Surrogate-model predictions

{"formula": "zinc-blende gallium(III) arsenide", "case": "Sr_Ga-Si_As", "xc": "estimated HSE06", "binding energy (positive if they attract) (Si_As(-1) + Sr_Ga(-1) → Si_As–Sr_Ga(-2)) [eV]": -0.55}
{"formula": "4H-carborundum", "case": "Clᵢ-Mg_Si", "xc": "estimated HSE06", "binding energy (positive if they attract) (Mg_Si(-2) + Cl_i(+1) → Mg_Si–Cl_i(-1)) [eV]": 1.88}